Learned estimates of DFT results for known or invented materials.

amorphous C84Al16 oxide by ML-r2SCAN+rVV10 (remark: a learned potential made the glass) => mass per unit volume 2.66 g/cc
UTiNb2O10 [P21, monoclinic] by ML-r2SCAN meta-GGA => formation energy from the elements -3.07 eV per atom
tetragonal WB(001) contact to rhombohedral KDyS2(10-14), coincidence cell 2 by ML-r2SCAN+rVV10 with HSE06 band edges (remark: this method failed a lab check; 4f levels left out) => Schottky barrier Φ_n 1.04 eV
Mn3ZnPo4 [I-43m] by ML-r2SCAN meta-GGA => bulk elastic modulus 33.8 GPa